Machine-learning estimates, not calculations

{"formula": "polar orthorhombic HfO2", "case": "Al on Hf's site next to interstitial Na", "xc": "ML-HSE06", "remark": "shallow levels aren't counted", "energy of the 0/-1 transition above the valence band top [eV]": 5.89}